Calculated results with some random noise added

ferroelectric orthorhombic hafnium oxide, Al_Hf-Y_Hf associate / approximate HSE06 (remark: the host may rearrange around Al_Hf–Y_Hf(+2); the host may rearrange around Al_Hf–Y_Hf(+1)) / (+2/+1) thermodynamic transition level above the valence band edge: 0.25 eV
α-alumina, Hf_Al-Zn_Al associate / approximate HSE06 / (+1/0) thermodynamic transition level above the valence band edge: 0.25 eV